Predictions of a model fitted to DFT for materials that may not exist (not simulated directly)

ML-r2SCAN meta-GGA predicts that tetragonal YTiIr₂Al (I-4m2, no. 119) has a plasma frequency ωp of 3.6 eV.

ML-r²SCAN+U gives Ru15Au16 (R-3m) a plasma frequency ωp of 3.8 eV.

ML-r2SCAN meta-GGA predicts that rhombohedral Ca₂La₂Rh₃ (R-3m, no. 166) has a plasma frequency ωp of 3.2 eV.

ML-r2SCAN meta-GGA gives orthorhombic Pd₆Cu₂Au (Fmmm, no. 69) a plasma frequency ωp of 5.8 eV.

ML-r2SCAN meta-GGA predicts that tetragonal Zr₂Ru₅GeB₂ (P4/mbm, no. 127) has a plasma frequency ωp of 3.2 eV.

ML-r2SCAN meta-GGA predicts that orthorhombic Sr₃LaBi₈ (Pmmm, no. 47) has a plasma frequency ωp of 4.8 eV.

ML-r2SCAN meta-GGA predicts that Hf6Nb2Mn11 (P-6m2) has a plasma frequency ωp of 1.6 eV.

ML-r2SCAN meta-GGA predicts that monoclinic Au₄Zn₅In (C2/m, no. 12) has a plasma frequency ωp of 7.1 eV.

ML-r2SCAN meta-GGA gives tetragonal Sr₃Ga₂Cu (P4/nmm, no. 129) a plasma frequency ωp of 3.5 eV.

ML-r2SCAN meta-GGA predicts that tetragonal Cd₃FeP₂ (P-4m2, no. 115) has a plasma frequency ωp of 2.1 eV.

ML-r2SCAN meta-GGA predicts that Cu4AuGa (Cmmm) has a plasma frequency ωp of 8.0 eV.

ML-r2SCAN meta-GGA gives hexagonal YLa₁₁ (P6/mmm, no. 191) a plasma frequency ωp of 2.7 eV.

ML-r2SCAN meta-GGA predicts that hexagonal MgRuP (P-62m, no. 189) has a plasma frequency ωp of 3.1 eV.

ML-r2SCAN meta-GGA gives PtSnGe (F-43m) a plasma frequency ωp of 6.1 eV.

ML-r2SCAN meta-GGA predicts that La2SbAu3Sn4 (P-4m2) has a plasma frequency ωp of 3.8 eV.

ML-r2SCAN meta-GGA predicts that orthorhombic Ti₂Ge₃In (Immm, no. 71) has a plasma frequency ωp of 3.3 eV.

ML-r2SCAN meta-GGA predicts that orthorhombic SrPd₂Ge (Pnma, no. 62) has a plasma frequency ωp of 3.1 eV.

ML-r2SCAN meta-GGA gives trigonal SeTiAsP (P-3m1, no. 164) a plasma frequency ωp of 1.7 eV.

ML-r2SCAN meta-GGA predicts that hexagonal YHfNi₂P₂ (P6₃/mmc, no. 194) has a plasma frequency ωp of 3.7 eV.

ML-r2SCAN meta-GGA predicts that tetragonal Ta₄VW₂Sn₂ (I4/mmm, no. 139) has a plasma frequency ωp of 3.2 eV.

ML-r²SCAN+rVV10, from the Fermi surface gives monoclinic Bi₂SbSe₄ (C2/m, no. 12) a direction-averaged plasma frequency of 2.7 eV.

ML-r2SCAN meta-GGA predicts that hexagonal Nb₄C₂BiAs (P-6m2, no. 187) has a plasma frequency ωp of 4.7 eV.

ML-r²SCAN+rVV10 gives Tb3Se2 (R-3m) a plasma frequency ωp of 2.7 eV.

ML-r2SCAN meta-GGA gives orthorhombic V₅AlC₂ (Immm, no. 71) a plasma frequency ωp of 3.2 eV.

ML-r2SCAN meta-GGA gives rhombohedral Zr₂ZnFe₃Pd₁₅Au₈ (R3m, no. 160) a plasma frequency ωp of 3.2 eV.

ML-r2SCAN meta-GGA predicts that monoclinic Sc₄V₃Fe₆NiRh (C2, no. 5) has a plasma frequency ωp of 2.3 eV.

ML-r2SCAN meta-GGA predicts that tetragonal LaCu₂Co₉ (P4/mmm, no. 123) has a plasma frequency ωp of 3.8 eV.

ML-r2SCAN meta-GGA gives Sr2V6FeIrPt4 (R-3m) a plasma frequency ωp of 2.1 eV.

ML-r2SCAN meta-GGA gives SrCaPd8B2 (P6/mmm) a plasma frequency ωp of 3.8 eV.

ML-r2SCAN meta-GGA gives tetragonal Y₂SPt₉ (P4/mmm, no. 123) a plasma frequency ωp of 3.4 eV.

ML-r2SCAN meta-GGA gives tetragonal Zr₂CoAu (P4/mmm, no. 123) a plasma frequency ωp of 4.0 eV.

ML-r2SCAN meta-GGA gives rhombohedral Sc₈Nb₈Fe₁₅Co₁₅Si₂ (R3m, no. 160) a plasma frequency ωp of 1.6 eV.